Within ML-r2SCAN+rVV10, one magnesium and one hafnium atom with their lattice sites swapped in SrMgHf2S6 (strontium magnesium hafnium sulfide) in C2/m, monoclinic (charge: 0) is found to have an energy to exchange two nearby atoms of 0.77 eV.